Approximate values: calculated results with some random noise added.

Approximate hybrid DFT (HSE06) | K migration by the interstitial mechanism in Y2O3 (Ia-3, bixbyite, charge +1) | migration barrier (in all three dimensions) | about 1.72 eV
Our approximate hybrid DFT (HSE06) estimate of the migration barrier (in all three dimensions) for migration of the Ge interstitial in corundum Al2O3 (q=+4) is 3.31 eV.
The approximate DFT (r2SCAN) value of the migration barrier (in all three dimensions) for Ar migration by the interstitial mechanism in Sc2O3 (Ia-3, bixbyite, charge 0) is about 2.5 eV.
Here the migration barrier (in all three dimensions) for migration of the H interstitial in zincblende BAs (q=+1) is given by approximate hybrid DFT (HSE06) as 0.5 eV.
[approximate DFT (r2SCAN)] The migration barrier (within the (0 0 1) plane) for Cu migration by the vacancy mechanism in ZnO (P63mc, wurtzite, on Zn's site, paired with a vacancy of Zn, charge -2, unpaired electrons: 1) is 1.3 eV.
In the case of vacancy-assisted diffusion of substitutional N on S sites in bulk 2H-MoS2 (q=+1) (remark: In r2SCAN, at the highest saddle, a mostly empty level lies below the host's valence edge, so the defect may not quite hold this charge there), the migration barrier (within the (0 0 1) plane) from approximate DFT (r2SCAN) is about 3.77 eV.
The approximate DFT (r2SCAN) value of the migration barrier (in all three dimensions) for migration of the Fe interstitial in diamond-cubic Si (q=+1, unpaired electrons: 3) (remark: The lowest form's or the saddle's largest moves, in the smaller cell and then in HSE06, add up to over 0.8 Å, so HSE06's value is less sure) is 0.82 eV.
For the migration barrier (in all three dimensions) for vacancy-assisted diffusion of substitutional Zn on Y sites in bixbyite Y2O3 (q=-4) (remark: The guest and the vacancy have formal charges of one sign, so they may repel, and be kept together only by the definition), the approximate hybrid DFT (HSE06) value is 2.95 eV.
